Estimates, from a fitted model

Columns: ML-estimated elastic stiffness constant C33 [GPa]; ML-estimated Debye temperature [K]; ML-estimated linear thermal expansion coefficient [10⁻⁶/K]
AlNiF5 164, 554, 13.9
Ca0.0088Mg0.0352Al0.912Si0.044P (P6_3mc, hexagonal) 140, 491, 4.4
GeRh3 356, 343, 10.7
Rb3NaY4Cr2O14 117, 351, 14.6
P63/mmc Y3In 91, 230, 12.1
Nb5Ge0.24Si2.76 (I4/mcm, tetragonal) 323, 492, 8.4
Sn0.85Cd0.15Ge2 (tin cadmium germanide) 100, 264, 8.7
CrNiO2 (chromium nickel oxide) 472, 502, 8.6
Yb5Fe4Ga17Si6 (ytterbium iron gallium silicide) 159, 316, 14.4
Ba3Pt2Cl3F11 73, 218, 23.4
SrSe2 (strontium selenide) 76, 232, 17.0
Lu3Ru2 155, 211, 10.5
Mo5SiB1.6C0.4 420, 499, 7.4
Mn0.98Mg0.01Ca0.0047Cu0.0053CO3 130, 525, 12.8
Ag3LaTe2O9 141, 288, 11.5
Yb6O (ytterbium oxide) 60, 160, 21.8
Si0.05Ge0.95O2 (P3_221, trigonal) 120, 367, 8.9
Rb3N 20.9, 103, 39.9
NiBrF 37.5, 240, 18.0
AuAg2 154, 208, 16.7
Zn2Ga 108, 309, 22.9
Zr2ZnCo intermetallic 157, 297, 10.5
La2ErClO4 126, 324, 12.3
Tl3SbSe3 30.5, 107, 22.4